# A fitted model's guesses for real and hypothetical materials

La0.5Y0.5ScO3/Sr0.5Pb0.5ZrO3 on KTaO3(001) / an ML model of a dielectric-dependent hybrid + SOC (remark: this method failed a lab check) / valence band lineup (La0.5Y0.5ScO3 measured from Sr0.5Pb0.5ZrO3): -0.87 eV
AgNbO3/PbSn0.25Ti0.75O3 on CaTiO3(001) / an ML model of a dielectric-dependent hybrid + SOC (remark: this method failed a lab check) / valence band lineup (AgNbO3 measured from PbSn0.25Ti0.75O3): -0.13 eV
Ca0.5Pb0.5TiO3/La0.5Bi0.5LuO3 heterojunction (substrate: SrTiO3(001)) / an ML model of a dielectric-dependent hybrid + SOC (remark: this method failed a lab check) / valence band lineup (Ca0.5Pb0.5TiO3 measured from La0.5Bi0.5LuO3): 0.17 eV
strontium hafnate/strontium stannate heterojunction (substrate: CaGeO3(001)) / an ML model of a dielectric-dependent hybrid + SOC (remark: this method failed a lab check) / valence band lineup (SrHfO3 measured from SrSnO3): 0.43 eV
SrZr0.75Sn0.25O3/Ba0.5Ca0.5SnO3 heterojunction (substrate: Sr0.5Pb0.5SnO3(001)) / an ML model of a dielectric-dependent hybrid + SOC (remark: this method failed a lab check) / valence band lineup (SrZr0.75Sn0.25O3 measured from Ba0.5Ca0.5SnO3): 0.10 eV
strontium hafnate/K0.5Na0.5TaO3 heterojunction (substrate: LaInO3(001)) / an ML model of a dielectric-dependent hybrid + SOC (remark: this method failed a lab check) / valence band lineup (SrHfO3 measured from K0.5Na0.5TaO3): -0.50 eV
La0.5Y0.5Al0.5Sc0.5O3/lanthanum aluminate heterojunction (substrate: SrTiO3(001)) / an ML model of a dielectric-dependent hybrid + SOC (remark: this method failed a lab check) / valence band lineup (La0.5Y0.5Al0.5Sc0.5O3 measured from LaAlO3): -0.15 eV
lanthanum yttrium oxide/BiLuO3 heterojunction (substrate: BaSn0.5Ti0.5O3(001)) / an ML model of a dielectric-dependent hybrid + SOC (remark: this method failed a lab check) / valence band lineup (LaYO3 measured from BiLuO3): -0.93 eV